* La6Dy2Te3As3Se2 (space group P4/nmm): ML-HSE (remark: 4f levels left out) estimated electronic band gap 0.00 eV
* LuMgAlSe4 (space group Fdd2): ML-HSE estimated electronic band gap 2.76 eV
* C2Se3Br10O30 (space group P1): ML-HSE estimated electronic band gap 3.78 eV
* GdMo2S4Cl3 (space group P312): ML-GW (G0W0@r²SCAN) estimated electronic band gap 2.26 eV
* MgSc2Al2SiO9 (space group P21/c): ML-DD-r²SCANH with spin-orbit coupling estimated electronic band gap 7.88 eV
* Sr2MnAlSe5 (space group P1): ML-HSE estimated electronic band gap 0.66 eV
* Rb2Sr8Te9 (space group R-3m): ML-DD-r²SCANH with spin-orbit coupling estimated electronic band gap 2.89 eV
* Bi24Ga7BO48 (space group Cm): ML-HSE estimated electronic band gap 3.42 eV
* TiWO5 (space group C2/m): ML-HSE estimated electronic band gap 3.30 eV
* SrSi(AlO3)2 (space group R-3c): ML-HSE estimated electronic band gap 6.29 eV
* MgGa2SnP4 (space group I-4): ML-DD-r²SCANH with spin-orbit coupling estimated electronic band gap 2.18 eV
* Sr2GaSbSe5 (space group Cmc21): ML-HSE estimated electronic band gap 1.46 eV
* Gd2U3S6Br6Cl6 (space group P3): ML-HSE estimated electronic band gap 2.36 eV
* HfV2SiN2O14 (space group P3m1): ML-HSE estimated electronic band gap 3.88 eV
* CdAs2O6 (space group P321): ML-HSE estimated electronic band gap 3.35 eV
* Sr4WO7 (space group F-43m): ML-HSE estimated electronic band gap 4.08 eV